Learned estimates of DFT results for real and hypothetical materials (not simulated directly)

* Y3Ca3Ni4 (space group Amm2): ML-DFT (r2SCAN) E_f -0.2 eV atom⁻¹
* Rb2ScGaO4 (space group P-3m1): ML-DFT (r2SCAN) E_f -2.4 eV atom⁻¹